monoclinic C15H14Br4O in No. 4 by ML-r2SCAN+rVV10 shifted to the HSE06 gap => photovoltaic efficiency limit of a 0.5 μm film from direct optical transitions 0.1 %
orthorhombic Sr2VOsO6 in No. 29 by ML-r2SCAN => abs((N_↑ − N_↓)/(N_↑ + N_↓)) at EF 8.3 %